ML estimates:

Calculations on a neutral As vacancy defect in As1 Cu1 Fr1 O4 (space group C2/c) (μ_As at the As-rich limit) with ML-DFT (r2SCAN) yield a ΔM_net of 1.0 μ_B.

With ML-r2SCAN shifted to the HSE06 gap, we obtain for C1 F7 K3 (space group Cm) a direct absorption onset at α = 10 μm⁻¹ of 9.5 eV.